Values estimated by a neural network for materials that may not exist

[ML-HSE06] amorphous Se0.44Te0.31As0.16Ge0.09 (remark: a learned potential made the glass): predicted energy gap excluding band tails = 1.77 eV